A fitted model's guesses for known or invented materials (not first-principles results):

## crystalline Re₃Hf in contact with alumina
ML-r2SCAN meta-GGA results
remark: a learned potential made the glass; this method failed a lab check
effective work function (EWF): 4.20 eV

## Mo3Re on amorphous HfSiO4 with 7 O/nm² between them
ML-r2SCAN meta-GGA results
remark: a learned potential made the glass; this method failed a lab check
effective work function (EWF): 4.76 eV

## crystalline VScN₂ in contact with alumina
ML-r2SCAN meta-GGA results
remark: a learned potential made the glass; this method failed a lab check
effective work function (EWF): 3.59 eV

## Hf₃Y in contact with alumina
ML-r2SCAN meta-GGA results
remark: a learned potential made the glass; this method failed a lab check
effective work function (EWF): 3.48 eV

## crystalline W₃YN₄ in contact with alumina
ML-r2SCAN meta-GGA results
remark: a learned potential made the glass; this method failed a lab check
effective work function (EWF): 4.08 eV

## crystalline Ni₃W in contact with alumina
ML-r2SCAN meta-GGA results
remark: a learned potential made the glass; this method failed a lab check
effective work function (EWF): 4.55 eV

## Al3Re on amorphous Al2O3
ML-r2SCAN meta-GGA results
remark: a learned potential made the glass; this method failed a lab check
effective work function (EWF): 3.67 eV

## crystalline TcZrC2 on amorphous HfO2 with 2 O/nm² between them
ML-r2SCAN meta-GGA results
remark: a learned potential made the glass; this method failed a lab check
effective work function (EWF): 4.00 eV

## Mo₃Au in contact with zirconia
ML-r2SCAN meta-GGA results
remark: a learned potential made the glass; this method failed a lab check
effective work function (EWF): 4.18 eV

## HfRu in contact with zirconia
ML-r2SCAN meta-GGA results
remark: a learned potential made the glass; this method failed a lab check
effective work function (EWF): 3.84 eV

## largely disordered Hf3Pd on amorphous ZrO2
ML-r2SCAN meta-GGA results
remark: a learned potential made the glass; this method failed a lab check
effective work function (EWF): 3.62 eV

## AlMo on amorphous Al2O3 with 4.5 O/nm² between them
ML-r2SCAN meta-GGA results
remark: a learned potential made the glass; this method failed a lab check
effective work function (EWF): 4.11 eV

## Ag₃Ir in contact with alumina
ML-r2SCAN meta-GGA results
remark: a learned potential made the glass; this method failed a lab check
effective work function (EWF): 4.21 eV

## IrSr on amorphous SiO2
ML-r2SCAN meta-GGA results
remark: a learned potential made the glass; this method failed a lab check
effective work function (EWF): 2.92 eV

## Al₃Tl in contact with alumina
ML-r2SCAN meta-GGA results
remark: a learned potential made the glass; this method failed a lab check
effective work function (EWF): 3.62 eV

## Ir₃Mg in contact with hafnium oxide
ML-r2SCAN meta-GGA results
remark: a learned potential made the glass; this method failed a lab check
effective work function (EWF): 4.00 eV

## crystalline PtC on amorphous Al2O3
ML-r2SCAN meta-GGA results
remark: a learned potential made the glass; this method failed a lab check
effective work function (EWF): 4.82 eV

## crystalline Nb₃TaN₄ in contact with hafnium oxide
ML-r2SCAN meta-GGA results
remark: a learned potential made the glass; this method failed a lab check
effective work function (EWF): 3.96 eV

## PbAl in contact with alumina
ML-r2SCAN meta-GGA results
remark: a learned potential made the glass; this method failed a lab check
effective work function (EWF): 3.85 eV

## SnTa on amorphous HfO2 with 2 O/nm² between them
ML-r2SCAN meta-GGA results
remark: a learned potential made the glass; this method failed a lab check
effective work function (EWF): 4.42 eV

## Ga3Cu on amorphous HfO2
ML-r2SCAN meta-GGA results
remark: a learned potential made the glass; this method failed a lab check
effective work function (EWF): 3.88 eV

## ZrY in contact with hafnium oxide
ML-r2SCAN meta-GGA results
remark: a learned potential made the glass; this method failed a lab check
effective work function (EWF): 3.31 eV

## Pt3Bi on amorphous Al2O3
ML-r2SCAN meta-GGA results
remark: a learned potential made the glass; this method failed a lab check
effective work function (EWF): 4.52 eV

## MoRh on amorphous HfSiO4
ML-r2SCAN meta-GGA results
remark: a learned potential made the glass; this method failed a lab check
effective work function (EWF): 4.48 eV